ML-HSE06 + SOC gives the GaSb/GaP1−xSbx (x = 0.5625) interface, strained to InP (110) (remark: this method failed a lab check) a VBM of GaSb relative to GaP0.4375Sb0.5625 of 0.5 eV. ML-HSE06 + SOC gives In0.75Ga0.25P/In0.625Ga0.375As0.125P0.875 on InP(110) (remark: this method failed a lab check) a VBM of In0.75Ga0.25P relative to In0.625Ga0.375As0.125P0.875 of -0.1 eV. ML-HSE06 + SOC predicts that the AlAs/InxAl1−xAs (x = 0.875) interface, strained to In0.375Ga0.625As (001) (remark: this method failed a lab check) has a VBM of AlAs relative to In0.875Al0.125As of -0.5 eV. ML-HSE06 + SOC predicts that In0.3125Al0.3125Ga0.375As0.25P0.75/GaAs0.5P0.5 on GaAs(001) (remark: this method failed a lab check) has a VBM of In0.3125Al0.3125Ga0.375As0.25P0.75 relative to GaAs0.5P0.5 of -0.3 eV. ML-HSE06 + SOC gives the In0.6875Al0.3125As0.5625P0.4375/AlP interface, strained to InP (001) (remark: this method failed a lab check) a VBM of In0.6875Al0.3125As0.5625P0.4375 relative to AlP of 0.3 eV. ML-HSE06 + SOC gives the HgxZn1−xS (x = 0.5625)/Al0.5625Ga0.4375As0.3125P0.6875 interface, strained to GaAs (001) (remark: this method failed a lab check) a VBM of Hg0.5625Zn0.4375S relative to Al0.5625Ga0.4375As0.3125P0.6875 of -0.5 eV. ML-HSE06 + SOC predicts that the AlxGa1−xN (x = 0.0625)/InxGa1−xN (x = 0.0625) interface, strained to GaN (0001) (remark: this method failed a lab check) has a VBM of Al0.0625Ga0.9375N relative to In0.0625Ga0.9375N of -0.1 eV. ML-HSE06 + SOC gives In0.5Ga0.5P/Al0.9375Ga0.0625As0.0625P0.9375 on Al0.6875Ga0.3125As(001) (remark: this method failed a lab check) a VBM of In0.5Ga0.5P relative to Al0.9375Ga0.0625As0.0625P0.9375 of 0.3 eV. ML-HSE06 + SOC gives the Si1−xGex (x = 0.5)/Ge interface, strained to GaAs (110) (remark: this method failed a lab check) a VBM of Si0.5Ge0.5 relative to Ge of -0.3 eV. ML-HSE06 + SOC gives the GaAs/AlP1−xSbx (x = 0.75) interface, strained to InP (110) (remark: this method failed a lab check) a VBM of GaAs relative to AlP0.25Sb0.75 of -0.1 eV. ML-HSE06 + SOC gives the In0.1875Al0.8125As0.8125Sb0.1875/In0.125Al0.875As0.5625Sb0.4375 interface, strained to GaAs (001) (remark: this method failed a lab check) a VBM of In0.1875Al0.8125As0.8125Sb0.1875 relative to In0.125Al0.875As0.5625Sb0.4375 of -0.3 eV. ML-HSE06 + SOC gives the InAs1−xPx (x = 0.8125)/AlAs1−xSbx (x = 0.4375) interface, strained to In0.375Ga0.625As (001) (remark: this method failed a lab check) a VBM of InAs0.1875P0.8125 relative to AlAs0.5625Sb0.4375 of -0.3 eV. ML-HSE06 + SOC gives the In0.0625Al0.6875Ga0.25N/In0.125Al0.8125Ga0.0625N interface, strained to GaN (0001) (remark: this method failed a lab check) a VBM of In0.0625Al0.6875Ga0.25N relative to In0.125Al0.8125Ga0.0625N of 0.0 eV. ML-HSE06 + SOC gives the Si1−xGex (x = 0.90625)/Si1−xGex (x = 0.125) interface, strained to In0.625Ga0.375P (110) (remark: this method failed a lab check) a VBM of Si0.09375Ge0.90625 relative to Si0.875Ge0.125 of 0.5 eV. ML-HSE06 + SOC gives the InxAl1−xSb (x = 0.375)/InxGa1−xSb (x = 0.375) interface, strained to In0.5625Al0.4375Sb (001) (remark: this method failed a lab check) a VBM of In0.375Al0.625Sb relative to In0.375Ga0.625Sb of -0.3 eV. ML-HSE06 + SOC gives the ZnSe/Si1−xGex (x = 0.71875) interface, strained to Ge (001) (remark: this method failed a lab check) a VBM of ZnSe relative to Si0.28125Ge0.71875 of -1.3 eV. ML-HSE06 + SOC predicts that the InxGa1−xP (x = 0.5)/InxAl1−xAs (x = 0.625) interface, strained to Ge (110) (remark: this method failed a lab check) has a VBM of In0.5Ga0.5P relative to In0.625Al0.375As of -0.6 eV. ML-HSE06 + SOC predicts that the CdS0.375Se0.5625Te0.0625/In0.875Ga0.125As0.6875P0.3125 interface, strained to ZnTe (001) (remark: this method failed a lab check) has a VBM of CdS0.375Se0.5625Te0.0625 relative to In0.875Ga0.125As0.6875P0.3125 of -0.7 eV. ML-HSE06 + SOC gives the Hg0.3125Zn0.6875Se0.375Te0.625/MgS1−xTex (x = 0.5625) interface, strained to GaSb (001) (remark: this method failed a lab check) a VBM of Hg0.3125Zn0.6875Se0.375Te0.625 relative to MgS0.4375Te0.5625 of 0.8 eV. ML-HSE06 + SOC gives the GaAs1−xSbx (x = 0.9375)/In0.9375Al0.0625As0.3125P0.6875 interface, strained to InP (001) (remark: this method failed a lab check) a VBM of GaAs0.0625Sb0.9375 relative to In0.9375Al0.0625As0.3125P0.6875 of 1.1 eV. ML-HSE06 + SOC gives the Si1−xGex (x = 0.3125)/Si0.6875Ge0.28125Sn0.03125 interface, strained to Si (110) (remark: this method failed a lab check) a VBM of Si0.6875Ge0.3125 relative to Si0.6875Ge0.28125Sn0.03125 of -0.1 eV. ML-HSE06 + SOC gives the InxGa1−xP (x = 0.75)/In0.125Al0.875As0.25Sb0.75 interface, strained to Al0.9375Ga0.0625P (001) (remark: this method failed a lab check) a VBM of In0.75Ga0.25P relative to In0.125Al0.875As0.25Sb0.75 of -1.0 eV. ML-HSE06 + SOC gives the InP/Al0.8125Ga0.1875As0.125Sb0.875 interface, strained to InP (110) (remark: this method failed a lab check) a VBM of InP relative to Al0.8125Ga0.1875As0.125Sb0.875 of -0.9 eV. ML-HSE06 + SOC gives the InP1−xSbx (x = 0.875)/InAs interface, strained to In0.8125Al0.1875As (001) (remark: this method failed a lab check) a VBM of InP0.125Sb0.875 relative to InAs of 0.9 eV.